# Output of a DFT surrogate for possibly hypothetical materials (not simulated directly)

Q: What does ML-r²SCAN+rVV10 give for Pm-3n V3Sb(111) on R-3m CdCl2(0001) (remark: this method failed a lab check)?
A: The work of separation is 1.01 J/m2.

Task: estimate the ML-r²SCAN+rVV10 result for amorphous Ge₀.₈Ti₀.₂O₂ (remark: a learned potential made the glass).
Answer: Young's modulus (Y) 47.7 GPa

Q: What does ML-r²SCAN+rVV10 give for yttrium dissolved at low concentration in Bi [R3̄m, no. 166]?
A: The enthalpy of solution from the pure element is -0.85 eV.

Task: estimate the ML-r²SCAN+rVV10 result for orthorhombic Zn₂SnO₄(101) [spinel (111)] covered by tetragonal TaAs(101) (remark: this method failed a lab check).
Answer: work of separation 1.91 J/m2

Task: estimate the ML-r²SCAN+rVV10 with HSE06 band edges result for a film of V(110) on MgF₂(100).
Answer: electron Schottky barrier 2.62 eV

Q: What does ML-r²SCAN+rVV10 give for the NbSe₂/1L-GaSe junction?
A: The unrelaxed work of separation W_sep is 0.26 J/m2.

Task: estimate the ML-r²SCAN+rVV10 result for amorphous P₀.₅₈W₀.₃₄Ti₀.₀₈O₂.₆₃ (remark: a learned potential made the glass).
Answer: formation energy -2.29 eV/atom

Task: estimate the ML-r²SCAN+rVV10 result for amorphous LaSiTiOxNy (La:Si:Ti = 74:22:4, O:N = 53:47) (remark: a learned potential made the glass).
Answer: volumetric mass density 5.74 g/cc